Approximate values: calculated results with some random noise added.

When substitutional Si on the Al, Ga or In site at the In0.5Al0.5P/In0.5Ga0.5P(001) heterointerface (1.55 × 10¹⁴ atoms per square centimeter) is treated with approximate r2SCAN, the dopant energy at the interface relative to that in bulk In0.5Ga0.5P is about -0.03 eV.
The dopant energy at the interface relative to that in bulk In0.5Ga0.5As for a substitutional B impurity (Ga or In site) at the In0.5Ga0.5As/InP(001) interface (0.72 × 10¹⁴ atoms per square centimeter), according to approximate r2SCAN, is about -0.3 eV.
System: substitutional Mn on the Al, Ga or In site at the In0.5Al0.5P/In0.5Ga0.5P(001) heterointerface (1.55 × 10¹⁴ atoms per square centimeter); functional: approximate HSE06; dopant energy at the interface relative to that in bulk In0.5Al0.5P: about -0.10 eV.
Evaluating the interfacial segregation energy (Si bulk reference) for C replacing Ge or Si at the interface between Ge and the Si(110) substrate (0.8 × 10¹⁴ atoms per square centimeter) with approximate r2SCAN gives about 0.0 eV.
